Values estimated by a neural network for possibly hypothetical materials

We ran ML-r²SCAN on amorphous Ti0.48In0.33La0.19O1.74 (remark: a learned potential made the glass) and found that its static dielectric constant is 23.1.

When Ag3BaCu3 (space group #12) is calculated with ML-r2SCAN+rVV10, the B0 is 69 GPa.

When amorphous Ni55Al20W25 is calculated with ML-r²SCAN (remark: a learned potential made the glass), the mass density (ρ) is 11.10 g/cm³.

When a Ti-for-Hg substitution (Ti_Hg) in BaHgLa2O5 (space group #127) (at the defect's most favorable μ limit) is calculated with ML-r2SCAN with HSE06 band edges (remark: further charges may be stable), the formation energy for EF in the middle of the band gap is 1.96 eV.

When a cubic K2O(110)/hexagonal WSe2(0001) stack is calculated with ML-r2SCAN+rVV10 (remark: this method failed a lab check), the work per unit area to separate the interface into two free surfaces is 0.37 J/m^2.

We ran ML-r²SCAN on lithium dysprosium tungstate (LiDyW2O8) (space group #13) and found that its static dielectric constant is 15.5.

We ran ML-r2SCAN+rVV10 on amorphous Ga0.45Zn0.44In0.11O1.28 (remark: a learned potential made the glass) and found that its formation energy is -1.80 eV/atom.

When a Cl-for-O substitution (Cl_O) in lanthanum yttriate (LaYO3) (space group #62) is calculated with ML-r2SCAN with HSE06 band edges (remark: further charges may be stable), the (0/+1) defect level above the top of the valence band is 5.21 eV.

We ran ML-r²SCAN on GaGe3V12 (space group #47) and found that its predicted bandgap energy is 0.00 eV.

When the NaCl-type LiI(110)/orthorhombic Zn2SnO4(010) [spinel (110)] heterojunction, coincidence cell 2 is calculated with ML-r2SCAN+rVV10 with HSE06 band edges, the VBO (LiI relative to Zn2SnO4) is 1.21 eV.

We ran ML-r2SCAN+rVV10 on In2SnTe (space group #160) and found that its rigidity modulus is 14.7 GPa.

We ran ML-r²SCAN on O5Si2Tl2 (space group #202) (remark: without LO-TO splitting) and found that its highest phonon wavenumber at q = 0 (without LO–TO splitting) is 1120 cm-1.

When the Sb/AlGaN2(10-10) interface is calculated with ML-r2SCAN with HSE06 band edges (remark: this method failed a lab check), the φBn is 1.69 eV.

When a Cu-for-Mg substitution (Cu_Mg) in Ag2GeMgO4 (space group #82) is calculated with ML-HSE06 (remark: further charges may be stable), the (0/+1) defect level above the top of the valence band is 0.29 eV.

We ran ML-HSE06 with spin–orbit coupling on In0.5Ga0.5P/Al0.875Ga0.125As0.75Sb0.25 on Ge(110) (remark: this method failed a lab check) and found that its VBO (In0.5Ga0.5P relative to Al0.875Ga0.125As0.75Sb0.25) is -0.49 eV.

We ran ML-r2SCAN+rVV10 with HSE06 band edges on the pyrochlore Gd2Sn2O7(110)/GeSn2Te4(0001) (R-3m) heterojunction (remark: 4f levels left out) and found that its VBO (Gd2Sn2O7 relative to GeSn2Te4) is -1.97 eV.

When the single-layer MoS2–a-Hf2Sm2O7 interface is calculated with ML-r2SCAN with hybrid band edges (remark: a learned potential made the glass; this method failed a lab check; 4f levels left out), the CBO (Hf2Sm2O7 relative to MoS2) is 3.16 eV.

When a neutral Y vacancy in YRu2B2 (space group Fddd) (Y-rich) is calculated with ML-r²SCAN, the formation energy E_f is 5.02 eV.

When amorphous Sn0.47Na0.36La0.17O1.375 is calculated with ML-r²SCAN (remark: a learned potential made the glass), the static dielectric constant is 14.1.

We ran ML-r²SCAN on Pt as a dilute alloying solute in copper (Cu) and found that its solution enthalpy referenced to the pure solute element is -0.59 eV.

When ClEuO2Sb (space group #63) is calculated with ML-r²SCAN, the heat of formation is -2.29 eV/atom.

When PbTiO3/KNbO3 on NdGaO3(001) is calculated with an ML model of a dielectric-dependent hybrid with spin–orbit coupling (remark: this method failed a lab check), the VBO (PbTiO3 relative to KNbO3) is 1.24 eV.

We ran ML-RPBE on the (001) facet of IrNi4Ti5 (space group #123) and found that its RPBE adsorption energy of N is -2.38 eV.

We ran ML-r2SCAN+rVV10 with HSE06 band edges on the cubic ZnSe(110)/tetragonal Zr3GeO8(001) heterojunction and found that its VBO (ZnSe relative to Zr3GeO8) is 2.88 eV.